Surrogate-model predictions:

When a (10-11) slab of trigonal Li2CeP2 (space group P-3m1) (from the bulk band edges) is calculated with ML-hybrid DFT (HSE06), the ionization energy is 4.42 eV. When orthorhombic Sc2Ni4Mg3 (space group Cmce) is calculated with ML-DFT (r2SCAN), the plasma frequency is 3.30 eV.